Output of a DFT surrogate for materials that may not exist:

Task: estimate the ML-HSE06 with spin–orbit coupling result for the InGaSb (In content 50%)–AlGaSb (Al content 50%) heterointerface on a (001) In0.25Al0.75Sb substrate (remark: this method failed a lab check).
Answer: band offset VBM(first layer) − VBM(second layer) 0.2 eV

Task: estimate the ML-HSE06 with spin–orbit coupling result for In0.5625Al0.4375As/Hg0.3125Zn0.6875S0.5Se0.5 on Hg0.375Zn0.625Se(001) (remark: this method failed a lab check).
Answer: band offset VBM(first layer) − VBM(second layer) 0.6 eV

Task: estimate the ML-HSE06 with spin–orbit coupling result for InAs0.625P0.375/Zn0.3125Mg0.6875Se on In0.9375Ga0.0625P(110) (remark: this method failed a lab check).
Answer: band offset VBM(first layer) − VBM(second layer) 1.6 eV

Q: What does ML-HSE06 with spin–orbit coupling give for the InGaAs (In content 87.5%)–In0.3125Al0.1875Ga0.5As heterointerface on a (001) InP substrate (remark: this method failed a lab check)?
A: The band offset VBM(first layer) − VBM(second layer) is 0.1 eV.

Q: What does ML-HSE06 with spin–orbit coupling give for the AlGaSb (Al content 56.25%)–AlAsSb (Sb content 81.25%) heterointerface on a (001) GaAs substrate (remark: this method failed a lab check)?
A: The band offset VBM(first layer) − VBM(second layer) is 0.4 eV.

Task: estimate the ML-HSE06 with spin–orbit coupling result for In0.0625Al0.75Ga0.1875N/In0.1875Al0.8125N on Al0.25Ga0.75N(0001) (remark: this method failed a lab check).
Answer: band offset VBM(first layer) − VBM(second layer) -0.2 eV

Q: What does ML-HSE06 with spin–orbit coupling give for the ZnSTe (Te content 31.25%)–GaAs heterointerface on a (001) GaAs substrate (remark: this method failed a lab check)?
A: The band offset VBM(first layer) − VBM(second layer) is -0.5 eV.

Q: What does ML-HSE06 with spin–orbit coupling give for the GaAsSb (Sb content 37.5%)–Al0.6875Ga0.3125As0.75Sb0.25 heterointerface on a (110) InAs substrate (remark: this method failed a lab check)?
A: The band offset VBM(first layer) − VBM(second layer) is 0.3 eV.

Task: estimate the ML-HSE06 with spin–orbit coupling result for the InAsSb (Sb content 12.5%)–AlGaSb (Al content 18.75%) heterointerface on a (001) In0.25Ga0.75As substrate (remark: this method failed a lab check).
Answer: band offset VBM(first layer) − VBM(second layer) -0.5 eV

Task: estimate the ML-HSE06 with spin–orbit coupling result for the InAs–Al0.25Ga0.75As0.8125Sb0.1875 heterointerface on a (001) GaSb substrate (remark: this method failed a lab check).
Answer: band offset VBM(first layer) − VBM(second layer) -0.3 eV

Q: What does ML-HSE06 with spin–orbit coupling give for the Ge–AlAsSb (Sb content 93.75%) heterointerface on a (001) GaSb substrate (remark: this method failed a lab check)?
A: The band offset VBM(first layer) − VBM(second layer) is 0.7 eV.

Q: What does ML-HSE06 with spin–orbit coupling give for the HgZnSe (Hg content 25%)–MgS heterointerface on a (001) Si0.75Ge0.25 substrate (remark: this method failed a lab check)?
A: The band offset VBM(first layer) − VBM(second layer) is 1.9 eV.

Task: estimate the ML-HSE06 with spin–orbit coupling result for In0.25Ga0.75As0.3125Sb0.6875/In0.875Ga0.125As0.0625P0.9375 on InP(001) (remark: this method failed a lab check).
Answer: band offset VBM(first layer) − VBM(second layer) 1.0 eV

Q: What does ML-HSE06 with spin–orbit coupling give for the AlAsP (P content 25%)–SiGe (Ge content 6.25%) heterointerface on a (001) GaAs substrate (remark: this method failed a lab check)?
A: The band offset VBM(first layer) − VBM(second layer) is -0.6 eV.

Task: estimate the ML-HSE06 with spin–orbit coupling result for the InGaAs (In content 6.25%)–GaAs heterointerface on a (001) InP substrate (remark: this method failed a lab check).
Answer: band offset VBM(first layer) − VBM(second layer) 0.0 eV

Task: estimate the ML-HSE06 with spin–orbit coupling result for Zn0.875Mg0.125S/AlAs0.125P0.875 on GaP(110) (remark: this method failed a lab check).
Answer: band offset VBM(first layer) − VBM(second layer) -0.9 eV

Task: estimate the ML-HSE06 with spin–orbit coupling result for the InGaAs (In content 56.25%)–AlP heterointerface on a (001) InP substrate (remark: this method failed a lab check).
Answer: band offset VBM(first layer) − VBM(second layer) 0.6 eV

Task: estimate the ML-HSE06 with spin–orbit coupling result for Al0.25Ga0.75Sb/In0.125Ga0.875Sb on GaSb(110) (remark: this method failed a lab check).
Answer: band offset VBM(first layer) − VBM(second layer) -0.2 eV

Task: estimate the ML-HSE06 with spin–orbit coupling result for the Hg0.4375Zn0.25Cd0.3125Te–Cd0.75Mg0.25Se0.0625Te0.9375 heterointerface on a (001) Hg0.6875Zn0.3125Te substrate (remark: this method failed a lab check).
Answer: band offset VBM(first layer) − VBM(second layer) 0.4 eV

Task: estimate the ML-HSE06 with spin–orbit coupling result for the GaAs–InGaP (In content 56.25%) heterointerface on a (001) In0.9375Al0.0625P substrate (remark: this method failed a lab check).
Answer: band offset VBM(first layer) − VBM(second layer) 0.4 eV

Q: What does ML-HSE06 with spin–orbit coupling give for the GaP–In0.1875Al0.0625Ga0.75P heterointerface on a (001) GaP substrate (remark: this method failed a lab check)?
A: The band offset VBM(first layer) − VBM(second layer) is -0.1 eV.

Q: What does ML-HSE06 with spin–orbit coupling give for the AlGaAs (Al content 18.75%)–AlP heterointerface on a (110) Ge substrate (remark: this method failed a lab check)?
A: The band offset VBM(first layer) − VBM(second layer) is 0.9 eV.

Task: estimate the ML-HSE06 with spin–orbit coupling result for the InAlP (In content 93.75%)–Hg0.3125Zn0.0625Cd0.625S heterointerface on a (001) InP substrate (remark: this method failed a lab check).
Answer: band offset VBM(first layer) − VBM(second layer) 0.6 eV

Q: What does ML-HSE06 with spin–orbit coupling give for In0.9375Al0.0625P/Al0.3125Ga0.6875As0.625Sb0.375 on InP(001) (remark: this method failed a lab check)?
A: The band offset VBM(first layer) − VBM(second layer) is -0.7 eV.